ML-r2SCAN+rVV10 gives an Al12Sr2GeS18(0001) slab (R-3m, no. 166) an ionization potential of 5.0 eV. ML-r2SCAN+U+rVV10 gives SrMnCl6 (C2/c) an effective mass of electrons of 2.6 m_0. ML-r2SCAN+rVV10 predicts that WSi2(110)/Sb2Te3 monolayer has an unrelaxed work of separation W_sep of 1.4 J/m2. ML-r2SCAN+rVV10 gives cubic Mo3Ge(110) on a triclinic HfZrO4(101) [baddeleyite (-101)] substrate (remark: this method failed a lab check) a separation work of 2.3 J/m2. ML-r2SCAN+rVV10 with HSE06 band edges gives Li on Mg's site in MgHg2S3 (Cmc21) (in the growth that favours it most) (remark: further charges may be stable) a formation energy (EF = Eg/2) of 0.3 eV. ML-HSE06+SOC gives the junction between ZnCdSe (37.5% Zn) and InGaSb (25% In), pseudomorphic on InP0.5625Sb0.4375(001) (remark: this method failed a lab check) a valence band offset of the first layer with respect to the second layer of -1.3 eV. ML-LDA gives a W31N48(110) slab (C2, no. 5) a specific surface energy of 2.3 J/m2. ML-HSE06 predicts that Nb6Rb3KFr2O18 (P-1, no. 2) has an estimated band-gap energy of 5.2 eV. ML-HSE06+SOC predicts that the junction between InGaP (62.5% In) and GaAs, pseudomorphic on InP(001) (remark: this method failed a lab check) has a conduction band offset of the second layer with respect to the first layer of -0.2 eV. ML-r2SCAN predicts that MoCoAs2 (Pmc21) has a formation energy from the elements of -0.2 eV per atom. ML-r2SCAN gives Ni5Ta3ZrCaSb7 (P21, no. 4) an estimated band-gap energy of 0.5 eV. ML-r2SCAN predicts that a PdTi2Si2(101) slab (P4/mbm, no. 127) has a WF of 4.2 eV. an ML model of a learned potential gives amorphous Sc0.61Si0.39O1.7 a ρ_mass of 3.2 g/cm³. ML-r2SCAN predicts that a film of Ru3Ta on a-ZrO2 (remark: a learned potential made the glass) has an unrelaxed work of separation of 2.6 J/m2. an ML model of the study of adsorption in HSE06+D4 (starting from r2SCAN's structures) gives the (0001) surface of Mg6NiPd5 (P-3m1) an energy of adsorption of hydrogen from D4-corrected HSE06 of -0.6 eV. ML-r2SCAN predicts that the Pd3B/SiGe(100) interface has an interface energy E_int of -0.2 J/m2. ML-r2SCAN+rVV10 with HSE06 band edges gives Pt(111) on a rutile-type SnO2(100) substrate an n-type SBH of 0.3 eV. ML-r2SCAN predicts that the (201) surface of ZrB4 (P4/mbm) has a WF of 4.2 eV. ML-r2SCAN+rVV10 predicts that MgAl2GeAs4 (I-42m) (remark: without LO-TO splitting) has a highest phonon wavenumber at q = 0 (without LO–TO splitting) of 362 cm^-1. ML-r2SCAN gives a neutral N vacancy in Zr6C2N (C2221) (N-rich) a formation energy of 4.2 eV. ML-r2SCAN+rVV10 predicts that PdTe2/HfSe2 monolayer has an unrelaxed work of separation W_sep of 0.3 J/m2. ML-HSE06+SOC gives the junction between GaAsP (12.5% P) and ZnCdSe (56.25% Zn), pseudomorphic on Ge(110) (remark: this method failed a lab check) a valence band offset of the first layer with respect to the second layer of 0.7 eV. ML-r2SCAN+rVV10 gives amorphous Ge0.42Si0.07Sb0.25Se0.26 (remark: a learned potential made the glass) a mass density ρm of 5.1 g/cm³. ML-r2SCAN predicts that an isolated Ge impurity in hafnium (Pm-3n, no. 223) has a solution energy relative to the elemental solute of -0.7 eV.